Predictions of a model fitted to DFT for real and hypothetical materials

With ML-r2SCAN with HSE06's shift, we obtain for amorphous titanium hafnium silicon oxide (Hf/(Ti+Hf+Si) = 0.36, Si/(Ti+Hf+Si) = 0.11) (remark: a learned potential made the glass; this method failed a lab check) a refractive index at a wavelength of 633 nm of 2.177.
Calculations on amorphous Na0.68Al0.22Hf0.1Ox with ML-r2SCAN with HSE06's shift (remark: a learned potential made the glass; this method failed a lab check) yield a refractive index at a wavelength of 633 nm of 1.667.
Calculations on amorphous La62Si21B11W6 oxide with ML-r2SCAN with HSE06's shift (remark: a learned potential made the glass; this method failed a lab check) yield a refractive index at a wavelength of 633 nm of 1.926.
With ML-r2SCAN with HSE06's shift, we obtain for amorphous ScMgSrOx (Sc:Mg:Sr = 82:13:5) (remark: a learned potential made the glass; this method failed a lab check) a refractive index at a wavelength of 633 nm of 2.037.
With ML-r2SCAN with HSE06's shift, we obtain for amorphous Na41Ba36Ni23 oxide (remark: a learned potential made the glass; this method failed a lab check) a refractive index at a wavelength of 633 nm of 1.908.
Calculations on amorphous Al–Mo (65 at.% Al and 35 at.% Mo, 2.384 g/cc) with ML-r2SCAN with HSE06's shift (remark: a learned potential made the glass; this method failed a lab check) yield a refractive index at a wavelength of 633 nm of 2.81.
Calculations on amorphous Al43Zn39Fe18 oxide with ML-r2SCAN with HSE06's shift (remark: a learned potential made the glass; this method failed a lab check) yield a refractive index at a wavelength of 633 nm of 1.837.
Calculations on amorphous Al0.73Hf0.18Lu0.09Ox with ML-r2SCAN with HSE06's shift (remark: a learned potential made the glass; this method failed a lab check) yield a refractive index at a wavelength of 633 nm of 1.791.